Surrogate-model predictions

When a substitutional Hf atom paired with a substitutional F atom (Hf_Ge–F_Ge) in diamond-cubic Ge is calculated with ML-estimated HSE06 hybrid DFT, the binding energy (positive if they attract) (F_Ge(-1) + Hf_Ge(0) → F_Ge–Hf_Ge(-1)) is 1.54 eV.
When Cr migration by the interstitial mechanism in TiO2 in I41/amd (anatase, charge +1) is calculated with ML-r2SCAN meta-GGA, the migration barrier is 0.96 eV.